Learned estimates of DFT results for possibly hypothetical materials.

- Ga₂ZrO₅ (10-1) surface (C2/c, monoclinic): ML-r²SCAN VBM depth below vacuum 7.20 eV
- UTc₂Cu (P4/mmm, tetragonal): ML-r²SCAN estimated VBM–CBM gap 0.00 eV
- NaBeInF₄ (001) surface (P2₁/m, monoclinic): ML-r²SCAN+rVV10 VBM depth below vacuum 5.56 eV
- Cu2MgGeSe4 (I-42m), Cu migration by the interstitial mechanism, charge: 1, path: the easiest: ML-r²SCAN on a learned potential's paths migration barrier 0.25 eV